Na3CrH2O2 (Cmmm)
functional: ML-r²SCAN
hole mass (along c): 10.8 m_e

Nd3MnGaSe7 (P6_3), temp. 300 K
functional: ML-r²SCAN
frequency below which heat is carried (90%): 74.2 cm-1

K3TaO4(010) surface (Pnma), from the bulk band edges
functional: ML-r²SCAN
electron affinity: 0.16 eV

MgRuReO6 (C2/m)
functional: ML-r²SCAN
vibrational free energy (1000 K): -175 meV/atom